{"formula": "NaZn2O(BO3)", "sg": "C2, No. 5", "xc": "ML-r2SCAN shifted to the HSE06 gap", "onset of direct absorption at 1 per μm [eV]": 4.5}
{"formula": "MgCrP4O12", "sg": "C2/c, No. 15", "xc": "ML-r2SCAN+U shifted to the HSE06 gap", "onset of direct absorption at 1 per μm [eV]": 4.2}
{"formula": "Ba3Pb3O8", "sg": "P-1, No. 2", "xc": "ML-r2SCAN+U shifted to the HSE06 gap", "onset of direct absorption at 1 per μm [eV]": 1.6}
{"formula": "Na2Sb2Se5", "sg": "C2/c", "xc": "ML-r2SCAN shifted to the HSE06 gap", "onset of direct absorption at 1 per μm [eV]": 1.8}
{"formula": "Rb8NaAg3F12", "sg": "R-3, No. 148", "xc": "ML-r2SCAN shifted to the HSE06 gap", "onset of direct absorption at 1 per μm [eV]": 5.3}
{"formula": "Sr5Te2O10", "sg": "C222_1, No. 20", "xc": "ML-r2SCAN shifted to the HSE06 gap", "onset of direct absorption at 1 per μm [eV]": 2.9}
{"formula": "Rb2WF7", "sg": "C2/c, No. 15", "xc": "ML-r2SCAN+U shifted to the HSE06 gap", "onset of direct absorption at 1 per μm [eV]": 6.0}
{"formula": "SiC2N6H12F6", "sg": "C2/m, No. 12", "xc": "ML-r2SCAN+rVV10 shifted to the HSE06 gap", "onset of direct absorption at 1 per μm [eV]": 7.2}
{"formula": "C12H22N4Mg2", "sg": "Fdd2, No. 43", "xc": "ML-r2SCAN+rVV10 shifted to the HSE06 gap", "onset of direct absorption at 1 per μm [eV]": 3.8}
{"formula": "RaGe(VO4)2", "sg": "C2/m", "xc": "ML-r2SCAN shifted to the HSE06 gap", "onset of direct absorption at 1 per μm [eV]": 5.0}
{"formula": "Sr5CuO3(O2)3", "sg": "P2/m", "xc": "ML-r2SCAN+U shifted to the HSE06 gap", "onset of direct absorption at 1 per μm [eV]": 1.8}
{"formula": "C3H12Ga2P2Se7", "sg": "P2_1, No. 4", "xc": "ML-r2SCAN+rVV10 shifted to the HSE06 gap", "onset of direct absorption at 1 per μm [eV]": 3.3}
{"formula": "Li2PaTaN4", "sg": "I-4m2, No. 119", "xc": "ML-r2SCAN shifted to the HSE06 gap", "onset of direct absorption at 1 per μm [eV]": 2.6}
{"formula": "C9H27Cd3Au", "sg": "R32, No. 155", "xc": "ML-r2SCAN+rVV10 shifted to the HSE06 gap", "onset of direct absorption at 1 per μm [eV]": 4.5}
{"formula": "Ra3TeO6", "sg": "R-3", "xc": "ML-r2SCAN shifted to the HSE06 gap", "onset of direct absorption at 1 per μm [eV]": 5.1}
{"formula": "Cs4Sc4ClO6F3", "sg": "Pnma, No. 62", "xc": "ML-r2SCAN shifted to the HSE06 gap", "onset of direct absorption at 1 per μm [eV]": 6.0}